ML estimates for real and hypothetical materials (not simulated directly).

ML-r²SCAN+rVV10 run on Sn2Cd2As3Sb in C2, no. 5 finished: zero point energy = 25.0 meV/atom
ML-DFT-r2SCAN run on RuLaSi in P63/mmc, no. 194 finished: longitudinal sound speed = 4.45 km/s
ML-DFT-r2SCAN run on In2Cu2U in I4/mmm, no. 139 finished: highest plasma frequency = 4.18 eV
ML-DFT-r2SCAN run on AlOs5Hf4 in P4/mmm, no. 123 finished: transverse sound speed = 2.73 km/s
ML-r²SCAN+U and HSE06 run on La4W3MoO14 in Fdd2 finished: highest polar longitudinal frequency = 759 cm-1
ML-DFT-r2SCAN run on Al2ZnLu in Cmcm, no. 63 finished: width of hyperbolic range = 0.000 eV
ML-DFT-r2SCAN run on Tl4Fe8Y in I4/mmm, no. 139 finished: reflectance (550 nm) = 55.5 %
ML-r²SCAN+U run on NaMnF4 in P21/c finished: distance to the next valence band of its spin = 0.035 eV